# Approximate values from a learned model for materials that may not exist (not simulated directly)

With ML-DD-RSH-CAM, we obtain for antisite Al on the Sr sublattice in Sr3AlP3 (Pnma, orthorhombic) (remark: further charges may be stable) a donor ionization energy (+/0) of 0.11 eV. Calculations on C replacing Sb in CdSb2 (Pna2_1, orthorhombic) with ML-HSE06 (remark: further charges may be stable) yield a donor ionization energy (+/0) of 1.02 eV. With ML-HSE06, we obtain for Sb replacing Sn in MgBeSn2P4 (I-4, tetragonal) (remark: further charges may be stable) a donor ionization energy (+/0) of 0.40 eV. With ML-r2SCAN+rVV10 with HSE06 band edges, we obtain for antisite Se on the Zn sublattice in Hg2ZnSe3 (Cc, monoclinic) (remark: further charges may be stable) a donor ionization energy (+/0) of 0.27 eV. Calculations on a native Te interstitial in HgCa3Te4 (P-43m, cubic) with ML-HSE06 (remark: further charges may be stable) yield a donor ionization energy (+/0) of 1.51 eV. Calculations on La replacing Ba in Ba2Sn3O8 (C2/m, monoclinic) with ML-DD-RSH-CAM (remark: further charges may be stable) yield a donor ionization energy (+/0) of 0.42 eV. Calculations on Dy replacing Zn in melilite-type Sr2ZnGe2O7 with ML-r2SCAN with HSE06 band edges (remark: further charges may be stable; 4f levels left out) yield a donor ionization energy (+/0) of 0.44 eV. Calculations on C replacing O in CaZnSi2O6 (C2/c, monoclinic) with ML-r2SCAN with HSE06 band edges (remark: further charges may be stable) yield a donor ionization energy (+/0) of 3.69 eV. Calculations on Rh on Zn's site in MgZn7O8 (Cm) with ML-r2SCAN with HSE06 band edges (remark: further charges may be stable) yield a donor ionization energy (+/0) of 1.04 eV. Calculations on N replacing O in tetragonal barium magnesium disilicate with ML-HSE06 (remark: further charges may be stable) yield a donor ionization energy (+/0) of 5.38 eV. Calculations on N replacing S in hexaindium heptasulfide (P2_1/m, monoclinic) with ML-HSE06 (remark: further charges may be stable) yield a donor ionization energy (+/0) of 0.80 eV. With ML-r2SCAN with HSE06 band edges, we obtain for a H vacancy in Na2PtH6 (Fm-3m, cubic) (remark: further charges may be stable) a donor ionization energy (+/0) of 1.97 eV. With ML-DD-RSH-CAM, we obtain for a H vacancy in lithium borohydride (P4_2/nmc, tetragonal) (remark: further charges may be stable) a donor ionization energy (+/0) of 4.43 eV. Calculations on S replacing P in Mg3P4 (Fdd2, orthorhombic) with ML-DD-RSH-CAM (remark: further charges may be stable) yield a donor ionization energy (+/0) of 0.55 eV. With ML-DD-RSH-CAM, we obtain for a native Ta interstitial in strontium pyrotantalate (C2/m, monoclinic) (remark: further charges may be stable) a donor ionization energy (+/0) of 2.37 eV. With ML-HSE06, we obtain for Co on Ca's site in CaSnO3 (Pnma) (remark: further charges may be stable) a donor ionization energy (+/0) of 2.56 eV. Calculations on a S vacancy in BaAgSF (P4/nmm, tetragonal) with ML-DD-RSH-CAM (remark: further charges may be stable) yield a donor ionization energy (+/0) of 1.95 eV. Calculations on an interstitial H atom in ordered CdTe0.75Se0.25 (R3m, rhombohedral) with ML-HSE06 (remark: further charges may be stable) yield a donor ionization energy (+/0) of 0.01 eV. Calculations on Cr replacing Cu in barium copper sulfur fluoride (P4/nmm, tetragonal) with ML-DD-RSH-CAM (remark: further charges may be stable) yield a donor ionization energy (+/0) of 1.94 eV. With ML-r2SCAN with HSE06 band edges, we obtain for Al replacing Zn in ordered Mg0.25Zn0.75S (I-42m, tetragonal) (remark: further charges may be stable) a donor ionization energy (+/0) of 0.03 eV. With ML-HSE06, we obtain for Al on Ti's site in Ti(SeO3)2 (P21/c) (remark: further charges may be stable) a donor ionization energy (+/0) of 3.48 eV. With ML-DD-RSH-CAM, we obtain for antisite Tl on the Sc sublattice in TlScO2 (R-3m, rhombohedral) (remark: further charges may be stable) a donor ionization energy (+/0) of 1.83 eV. With ML-r2SCAN with HSE06 band edges, we obtain for Ga replacing O in Ca3Sr4O7 (Immm, orthorhombic) (remark: further charges may be stable) a donor ionization energy (+/0) of 2.08 eV. Calculations on a native Li interstitial in Li3MgSe2 (I4_132, cubic) with ML-r2SCAN with HSE06 band edges (remark: further charges may be stable) yield a donor ionization energy (+/0) of 0.05 eV. With ML-DD-RSH-CAM, we obtain for Li replacing Al in GaAl2N3 (Cc, monoclinic) (remark: further charges may be stable) a donor ionization energy (+/0) of 4.29 eV. Calculations on an interstitial H atom in magnesium titanate (R3c, rhombohedral) with ML-r2SCAN with HSE06 band edges (remark: further charges may be stable) yield a donor ionization energy (+/0) of 0.95 eV. Calculations on Ce replacing Zn in BeZnSi2P4 (I-4, tetragonal) with ML-HSE06 (remark: further charges may be stable) yield a donor ionization energy (+/0) of 0.20 eV. Calculations on a native N interstitial in Sr2VN3 (Cmce, orthorhombic) with ML-DD-RSH-CAM (remark: further charges may be stable) yield a donor ionization energy (+/0) of 2.03 eV. Calculations on Br replacing Te in InSiTe3 (C2/m, monoclinic) with ML-DD-RSH-CAM (remark: further charges may be stable) yield a donor ionization energy (+/0) of 0.00 eV. Calculations on a native P interstitial in chalcopyrite magnesium germanium phosphide with ML-r2SCAN with HSE06 band edges (remark: further charges may be stable) yield a donor ionization energy (+/0) of 1.27 eV. Calculations on Nb replacing Hf in Hf3GeO8 (P-43m, cubic) with ML-HSE06 (remark: further charges may be stable) yield a donor ionization energy (+/0) of 2.93 eV. Calculations on O replacing Se in tin diselenide (C2/c, monoclinic) with ML-DD-RSH-CAM (remark: further charges may be stable) yield a donor ionization energy (+/0) of 1.66 eV.